1. Al2 Ti1 W1 (100) in I4/mmm: ML-r²SCAN electron work function 4.30 eV
2. O1 Pr5 (111) in C2/c: ML-r²SCAN electron work function 2.92 eV
3. Ru1 Ta1 Ti1 W1 (110) in P4mm: ML-r²SCAN electron work function 4.63 eV
4. Pd1 V4 (001) in I4/m: ML-r²SCAN electron work function 3.95 eV
5. Rh3 Tc1 Y2 (11-20) in P63/mmc: ML-r²SCAN electron work function 3.75 eV
6. Ge12 Li1 Ta6 Zn2 (10-10) in P6/mmm: ML-r²SCAN electron work function 4.24 eV
7. Al1 Ga2 Sr3 (102) in P21/c: ML-r²SCAN electron work function 2.65 eV
8. Ca5 Sn4 (112) in C2/m: ML-r²SCAN electron work function 3.57 eV
9. Ca2 Ni1 Rh1 Zn1 (010) in Imm2: ML-r²SCAN electron work function 2.40 eV
10. Ru1 Ta4 W1 (111) in P4/mmm: ML-r2SCAN+rVV10 electron work function 4.31 eV
11. CaTa3O6 in Immm, (010) surface: ML-r2SCAN+U electron work function 3.17 eV
12. Al6 Au9 Mn5 (112) in Imma: ML-r²SCAN electron work function 4.46 eV